| Formula | Space group | Functional | Bulk elastic modulus [GPa] |
|---|---|---|---|
| Cd7Cs3O2 | Cmmm | ML-DFT-r2SCAN | 22.1 |
| CaHfSb | I4/mmm | ML-r2SCAN+rVV10 | 64 |
| MgRuSn | P3m1 | ML-r2SCAN+rVV10 | 115 |
| K2Cu2PaSe4 | C2/m | ML-r2SCAN+rVV10 | 38.3 |
| NaCuU2V2O12 | P21 | ML-DFT-r2SCAN | 40.1 |
| Cr3V2Ge3 | C2/m | ML-r2SCAN+rVV10 | 105 |
| Pd3CuAu2 | Cmmm | ML-DFT-r2SCAN | 169 |
| Ra3Sc2WO9 | R3 | ML-DFT-r2SCAN | 127 |